At the ML-RPBE level, the (110) surface of Hf2MoZn in Fm-3m shows a DFT-RPBE adsorption energy E_ads of N of -2.21 eV.
According to ML-r²SCAN+U, BiTiGdO6 in P42nm (remark: without LO-TO splitting) has a highest Γ-point phonon frequency of 727 cm⁻¹.
According to ML-DFT-r2SCAN, the (01-1) surface of Hf6Sn2PdO15 in P-1 has an ionization energy of 5.55 eV.
At the ML-DFT-r2SCAN level, a (4 1 1)-oriented surface of tetragonal FNb₄Pt₄ in I4/mmm shows a workfunction of 4.35 eV.
At the ML-DFT-r2SCAN level, hexagonal Ni₉ZnGeTeO₂₀ in P6₃/m shows an incompressibility of 161 GPa.
According to ML-r²SCAN+rVV10, tetragonal ordered Na₀.₅Li₀.₅SnCl₃ in P4/mbm has an estimated band gap of 2.88 eV.
At the ML-DFT-r2SCAN level, amorphous aluminum scandium titanium oxide (Al₀.₇₆Sc₀.₁₅Ti₀.₀₉O₁.₅₄₅) (remark: a learned potential made the glass) shows a formation energy of -3.20 eV per atom.
According to ML-DFT-r2SCAN, a neutral Pt vacancy in Ca2Au6Pt3 in R-3c (Pt-rich) has a defect formation enthalpy ΔHf of 0.79 eV.
According to ML-r²SCAN+rVV10, monoclinic C₁₂N₂Br₂F₈ in P2₁/c has a hole effective mass of 4.6 m₀.
At the ML-r²SCAN+rVV10 level, rhombohedral Al₂O₃ (0001)/cubic BeS (110) (remark: this method failed a lab check) shows an interface separation energy of 0.88 J/m^2.
According to ML-r²SCAN+rVV10, bilayer CaTeSe4 (remark: this method failed a lab check) has a separation work of 0.312 J/m^2.
According to ML-DFT-r2SCAN, a (0001)-oriented surface of rhombohedral Bi₃Sb₂S₂ in R3̄m has a r2SCAN-calculated oxygen adsorption energy ΔE_O of 0.85 eV.
According to ML-DFT-r2SCAN, rhombohedral Cu₂Pt₇Sr₃ in R3̄m has an estimated band gap of 0.00 eV.
According to ML-r²SCAN with HSE06 band edges, F on the O site in orthorhombic calcium metagermanate in Pnma (in the growth environment that most promotes this defect) (remark: further charges may be stable) has a defect formation energy E^f for a mid-gap Fermi level of -0.20 eV.
At the ML-r²SCAN+rVV10 level, a (0 1 0)-oriented surface of orthorhombic TaK₃Te₄ in Pnma shows an ionization energy of 4.27 eV.
At the ML-r²SCAN+rVV10 level, rhombohedral Ca₃GeCl₈ in R3̄m shows a hole effective mass of 2.37 m₀.
According to ML-DFT-r2SCAN, tetragonal Ga₁₆Zn₉Sc₃ in P4/nmm has a shear modulus G of 31.7 GPa.
According to ML-DFT-r2SCAN, a neutral N vacancy in Ti5CN3 in R3m (N-rich) has a defect formation enthalpy ΔHf of 3.50 eV.
According to ML-DFT-r2SCAN, hexagonal AlNi₂La in P6₃/mmc has a bare plasma frequency ωpl of 4.53 eV.
According to ML-r²SCAN+rVV10 with HSE06 band edges, Co(0001) on HfO2(−111) (baddeleyite structure) has an n-type barrier height of 2.09 eV.
At the ML-r²SCAN+rVV10 with HSE06 band edges level, the interface between In (101) and SnO₂ (110) (rutile type) shows an n-type barrier height of -0.49 eV.
According to ML-DFT-r2SCAN, monoclinic HfCd₂PtO₆ in P2₁/c has an incompressibility of 200 GPa.
According to ML-DFT-r2SCAN, rhombohedral BiCoFe₄O₉ in R32 has an incompressibility of 171 GPa.
At the ML-DFT-r2SCAN level, cubic thulium digermanate in Fd3̄m shows a me* of 0.35 m₀.